Machine-learning estimates, not calculations

P63/mmc AuSn(0001) on P-3m1 ZrSe2(0001) was studied in estimated r2SCAN+rVV10 (remark: this method failed a lab check: work of separation), where its work of separation equals 0.6 J/m². rock-salt TbN(100) covered by cubic LaPb$_3$(100) was studied in estimated r2SCAN+rVV10 (remark: this method failed a lab check: work of separation), where its work of separation equals 1.4 J/m². zinc-blende BeTe(111)A covered by cubic CoGa(111) was studied in estimated r2SCAN+rVV10 (remark: this method failed a lab check: work of separation), where its work of separation equals 2.3 J/m². Within estimated r2SCAN+rVV10, monoclinic MgWO$_4$(110) covered by cubic Nb$_3$Pt(100) (remark: this method failed a lab check: work of separation) is found to have a work of separation of 2.2 J/m². La(111) on top of Zr-terminated orthorhombic perovskite-structured SrZrO$_3$(101) was studied in estimated r2SCAN+rVV10 (remark: this method failed a lab check: a work of adhesion's change between two substrates), where its work of separation equals 1.7 J/m². CuAu(101) on top of bismite-structured Bi$_2$O$_3$(010) was studied in estimated r2SCAN+rVV10 (remark: this method failed a lab check: a work of adhesion's change between two substrates), where its work of separation equals 0.7 J/m². Within estimated r2SCAN+rVV10, cubic SrPd$_2$(111) covered by tetragonal FePt(100) is found to have a work of separation of 2.3 J/m². Within estimated r2SCAN+rVV10, tetragonal Co$_2$B(211) covered by tetragonal Mn$_2$Au(110) is found to have a work of separation of 3.4 J/m². tetragonal TaO$_2$(101) covered by hexagonal MoN(10$\bar{1}$1) was studied in estimated r2SCAN+rVV10, where its work of separation equals 2.8 J/m². rhombohedral CsICl$_2$(10$\bar{1}$1) covered by orthorhombic Zn$_2$SnO$_4$(010) [spinel (110)] was studied in estimated r2SCAN+rVV10, where its work of separation equals 1 J/m². fcc Cu(100) covered by tetragonal Pd$_4$S(110) was studied in estimated r2SCAN+rVV10, where its work of separation equals 3.4 J/m². tetragonal LiOH(001) covered by tetragonal BaMoO$_4$(001) was studied in estimated r2SCAN+rVV10, where its work of separation equals 0.4 J/m². monoclinic Gd$_3$BiO$_3$(100) covered by fcc Pd(110) was studied in estimated r2SCAN+rVV10 (remark: this method failed a lab check: work of separation), where its work of separation equals 2.9 J/m². PbFCl-type BaHCl(101) covered by cubic MgRh$_2$O$_4$(100) was studied in estimated r2SCAN+rVV10, where its work of separation equals 1.7 J/m². Pm-3n Mo3Ga(110) on Fm-3m Rb2PtCl6(110) was studied in estimated r2SCAN+rVV10 (remark: this method failed a lab check: work of separation), where its work of separation equals 1.9 J/m². Nb(110) on top of TiSi$_2$(001) (C49 type) was studied in estimated r2SCAN+rVV10 (remark: this method has passed no lab check, and failed one on pairs that react), where its work of separation equals 4.2 J/m². Within estimated r2SCAN+rVV10, P-3m1 Ti2O(0001) on Pmn21 AgCu2PS4(110) (remark: this method failed a lab check: work of separation) is found to have a work of separation of 3.2 J/m². perovskite LaLuO$_3$(100) covered by α-Ge$_3$N$_4$(10$\bar{1}$0) was studied in estimated r2SCAN+rVV10, where its work of separation equals 2.3 J/m². Pm-3n V3Ge(110) on F-43m BeTe(110) was studied in estimated r2SCAN+rVV10 (remark: this method failed a lab check: work of separation), where its work of separation equals 2.4 J/m². Sr(001) on top of Sc-terminated aluminium diboride-structured ScB$_2$(0001) was studied in estimated r2SCAN+rVV10 (remark: this method has passed no lab check, and failed one on pairs that react), where its work of separation equals 1.3 J/m². Within estimated r2SCAN+rVV10, Pnma PtSi(100) on P-6m2 InSe(0001) (remark: this method failed a lab check: work of separation) is found to have a work of separation of 0.4 J/m². rhombohedral Ti$_5$Al$_2$C$_3$(0001) covered by tetragonal CrO$_2$(101) was studied in estimated r2SCAN+rVV10, where its work of separation equals 5.3 J/m². Within estimated r2SCAN+rVV10, P63/mmc Ta4AlC3(0001) on P6/mmm SrAg5(0001) is found to have a work of separation of 2.9 J/m². Within estimated r2SCAN+rVV10, P63mc CdBr2(0001) [4H polytype] on Pnma BaCO3(100) is found to have a work of separation of 0.2 J/m². Within estimated r2SCAN+rVV10, Zn(0001) on top of lithiophosphate-structured Li$_3$PO$_4$(110) (remark: this method failed a lab check: a work of adhesion's change between two substrates) is found to have a work of separation of 0.4 J/m². hexagonal NbB$_2$(10$\bar{1}$1) covered by hexagonal Ti$_5$Si$_3$(10$\bar{1}$0) was studied in estimated r2SCAN+rVV10, where its work of separation equals 4.2 J/m². Within estimated r2SCAN+rVV10, hexagonal BeO(0001)B covered by cubic HfW$_2$(111) (remark: this method failed a lab check: work of separation) is found to have a work of separation of 3 J/m². cubic Cu$_3$NbSe$_4$(100) covered by orthorhombic GeSe(001) was studied in estimated r2SCAN+rVV10, where its work of separation equals 0.5 J/m². fluorite ThO$_2$(111) covered by tetragonal Ta$_2$Se(001) was studied in estimated r2SCAN+rVV10 (remark: this method failed a lab check: work of separation), where its work of separation equals 0.4 J/m². 1T'-MoTe$_2$(001) covered by fcc Ni(111) was studied in estimated r2SCAN+rVV10, where its work of separation equals 1.5 J/m². Within estimated r2SCAN+rVV10, I4/m Ti4O5(001) on I-42m Ag2BaGeS4(001) (remark: this method failed a lab check: work of separation) is found to have a work of separation of 1.1 J/m². Within estimated r2SCAN+rVV10, Pnma SrIn2O4(001) on I4/mmm Bi2O2Te(101) is found to have a work of separation of 0.8 J/m².